Formula; Space group; System; Theory; CV/V [MJ/(m³ K)]
CaGe7P12; R-3; absolute temperature 300 K; ML-DFT (r2SCAN); 1.69
Sr2CoTaO6; C2/m; absolute temperature 300 K; ML-r2SCAN+U; 2.75
La4MnSi3O13; P63; absolute temperature 300 K; ML-r2SCAN+U; 2.23
BaMg2BiSb; P3m1; absolute temperature 300 K; ML-r2SCAN+rVV10; 1.19
PbMn2Ti3O12; P-421m; absolute temperature 300 K; ML-r2SCAN+U; 2.87
SrGa2SiO3N2; P212121; absolute temperature 300 K; ML-DFT (r2SCAN); 2.25
HoZnPO; R-3m; absolute temperature 300 K; ML-DFT (r2SCAN); 2.22
K5AlSe4; Pmmn; absolute temperature 300 K; ML-DFT (r2SCAN); 1.17